Machine-learning estimates, not calculations

Compound & Symmetry & Case & Theory & Result \\
\hline
LaAlO3 & - & diffusing Zr interstitials with charge +4, rhombohedral & ML-predicted r2SCAN & migration barrier 3.18 eV \\
zinc-blende GaAs & F-43m & yttrium substituting for gallium paired with interstitial nitrogen & ML-HSE06 & binding energy with the Fermi level at the conduction band's bottom 0.39 eV \\
wurtzite GaN & P63mc & extra Fe atom between lattice sites next to H at an interstitial site & estimated HSE06 & fixed-charge binding energy for Fe_i(0) + H_i(+1) → Fe_i–H_i(+1) 0.79 eV \\
bixbyite In2O3 & - & C_O-S_O complex & ML-predicted HSE06 & stabilization energy of the pair in C_O(+6) + S_O(+2) → C_O–S_O(+8) -2.28 eV \\